Learned estimates of DFT results for known or invented materials:

compound; space group; case; functional; remark; result
CaGa2Ni2Ge3; R3; -; ML-DFT-r2SCAN; -; states at Fermi level 0.30 per eV per atom
Y2Fe5Ir6Ru5Rh6; Cm; -; ML-DFT-r2SCAN; -; spin polarisation at Fermi level -1 %
Zr2Ni on diamond(001); -; -; ML-r2SCAN with HSE06 band edges; this method failed a lab check; hole barrier 1.3 eV
Nd3CuGeS7; P63; -; ML-DFT-r2SCAN; -; hole polaron binding 57 meV
SrIrCo; Pc; -; ML-DFT-r2SCAN; -; colour CIELAB (L*) 77
TiSiO4; F-43m; N substituting for O; ML-r2SCAN with HSE06 band edges; further charges may be stable; transition level below conduction band (+1/0) 4.6 eV
C13H13F2IP2; P-1; -; ML-r2SCAN+rVV10; -; estimated band gap with spin-orbit coupling 3.2 eV
AgF3; P321; -; ML-DFT-r2SCAN; -; vibrational free energy (600 K) -120 meV/atom
Ti2NiPdGe2; Pm; -; ML-r2SCAN + SOC; -; r2SCAN gap with the coupling 0.4 eV
Ti5Si3N; P63/mcm; -; ML-DFT-r2SCAN; -; permittivity at 633 nm (ε2) 21
C16H20Mo6N6S22Zn; P-1; -; ML-r2SCAN+rVV10; -; electron density of states mass 7 m_e
junction between InP0.8125As0.1875 and CdSe, pseudomorphic on Zn0.25Cd0.75Se(001); -; -; ML-HSE06 + SOC; -; estimated second layer's gap 1.3 eV